* Ca1 Mg5 Ni1 (P4/mmm): ML-r²SCAN interband ε_2 at 1.25 eV 22.2